Compound	Symmetry	Functional	Result
NaCoCu2F8	I422	ML-r²SCAN	energy of the next same-spin conduction band above the lowest conduction band 0.0 eV
trigonal SrErCu2P2	P-3m1	ML-r²SCAN	T_vis of a 10 nm film 30 %